* BaGe₂As₂ in P4₂mc, tin atom occupying an arsenic lattice site: ML-r²SCAN+rVV10 with HSE06 band edges (remark: further charges may be stable) trap level E_t − E_v (+/0) 0.01 eV
* TbErAg2Se4 in Cmm2, Mg on Er's site: ML-HSE06 (remark: further charges may be stable; 4f levels left out) trap level E_t − E_v (+/0) 0.01 eV
* Si in Fd-3m, interstitial H: ML-HSE06 (remark: further charges may be stable) trap level E_t − E_v (+/0) 0.78 eV
* SrMgB₂O₅ in P2₁/c, antisite magnesium on the strontium sublattice: ML-HSE06 (remark: further charges may be stable) trap level E_t − E_v (+/0) 1.08 eV
* AlF3 in Cmcm, Cl on F's site: ML-r²SCAN with HSE06 band edges (remark: further charges may be stable) trap level E_t − E_v (+/0) 2.30 eV
* Ag₃NbSe₂S₂ in Cmm2, strontium atom occupying a silver lattice site: ML-r²SCAN+rVV10 with HSE06 band edges (remark: further charges may be stable) trap level E_t − E_v (+/0) 1.49 eV
* Ga₂AlP₃ in Imm2, missing phosphorus atom: ML-HSE06 (remark: further charges may be stable) trap level E_t − E_v (+/0) 1.35 eV
* Hg2GeO4 in Fddd, interstitial H: ML-r²SCAN+rVV10 with HSE06 band edges (remark: further charges may be stable) trap level E_t − E_v (+/0) 2.29 eV
* TiGe₂O₆ in C2/c, vanadium atom occupying a titanium lattice site: ML-r²SCAN with HSE06 band edges (remark: further charges may be stable) trap level E_t − E_v (+/0) 2.60 eV
* chalcopyrite CuAlTe₂, silicon atom occupying an aluminum lattice site: ML-r²SCAN+rVV10 with HSE06 band edges (remark: further charges may be stable) trap level E_t − E_v (+/0) 1.18 eV
* InP in F4̄3m, tin atom occupying an indium lattice site: ML-r²SCAN+rVV10 with HSE06 band edges (remark: further charges may be stable) trap level E_t − E_v (+/0) 1.39 eV
* Na₂MgTe₂ in Cmc2₁, tellurium self-interstitial: ML-r²SCAN+rVV10 with HSE06 band edges (remark: further charges may be stable) trap level E_t − E_v (+/0) 0.45 eV
* Ge₂Si₃As in R3̄m, missing arsenic atom: ML-DD-RSH-CAM (remark: further charges may be stable) trap level E_t − E_v (+/0) 0.13 eV
* Ba(PF₆)₂ in P1, missing fluorine atom: ML-DD-RSH-CAM (remark: further charges may be stable) trap level E_t − E_v (+/0) 8.25 eV
* BeCdTi₂As₄ in I4̄, antisite titanium on the cadmium sublattice: ML-HSE06 (remark: further charges may be stable) trap level E_t − E_v (+/0) 0.80 eV
* PbTiO₃ in I4/m, nitrogen atom occupying an oxygen lattice site: ML-r²SCAN with HSE06 band edges (remark: further charges may be stable) trap level E_t − E_v (+/0) 0.76 eV